CuLaO2 (space group R-3m)
functional: ML-r²SCAN
average linear thermal expansivity at T = 300 K: 3.0 ppm/K